ML-r2SCAN meta-GGA gives LiCuMgS2 (space group P3m1) a clamped-ion permittivity ε_∞ computed with the r2SCAN functional of 5.8.

ML-r²SCAN and r²SCAN+rVV10 predicts that H12C6S3I (space group Pnnm, orthorhombic) has a high-frequency dielectric constant ε_∞ of 3.3.